non-crystalline lanthanum silicon aluminum oxide (La0.68Si0.24Al0.08O1.62)
functional: ML-DFT-r2SCAN
remark: a learned potential made the glass
static dielectric constant: 19